Dy3SbO3 (space group No. 12), Sb_O center
functional: ML-hybrid DFT (HSE06)
remark: further charges may be stable; 4f levels left out
acceptor level (0/−) above Ev: 0.0 eV

Cu2TiO4 (space group No. 3), (111) surface plane
functional: ML-DFT (r2SCAN)
surface energy: 1.0 J m⁻²

YOF (space group No. 129), Ca_Y center
functional: ML-hybrid DFT (HSE06)
remark: further charges may be stable
acceptor level (0/−) above Ev: 0.7 eV

BiMg2Se3F (space group No. 2)
functional: ML-r2SCAN+rVV10
remark: without LO-TO splitting
highest phonon wavenumber at q = 0 (without LO–TO splitting): 369 cm^-1

amorphous Mg63Tb24Al13 oxide
functional: ML-hybrid DFT (HSE06)
remark: a learned potential made the glass
estimated energy gap including band tails: 4.6 eV

SrZnAsF (space group No. 129), Li_Zn center
functional: ML-r2SCAN with HSE06 band edges
remark: further charges may be stable
acceptor level (0/−) above Ev: 0.0 eV

NbMn2B (space group No. 63), (010) surface plane
functional: ML-DFT (r2SCAN)
electron work function: 4.2 eV

ordered CdSn0.5Si0.5P2 (space group No. 82), C_P center, in the growth that favours it most
functional: ML-r2SCAN with HSE06 band edges
remark: further charges may be stable
defect formation energy at mid-gap: 2.4 eV

Be2Zn3Ga2Hg4Se12 (space group C2/c)
functional: ML-r2SCAN+rVV10
CBM effective mass: 0.12 m_0

amorphous Zr50Al31Ge19 oxide
functional: ML-DFT (r2SCAN)
remark: a learned potential made the glass
low-frequency dielectric constant: 15

Ti2Ru3Sb (space group P-3m1)
functional: ML-DFT (r2SCAN)
resistivity ρ at 300 K: 91 μΩ cm

TaC/CdS (10-10) contact
functional: ML-DFT (r2SCAN)
interface energy: 0.7 J m⁻²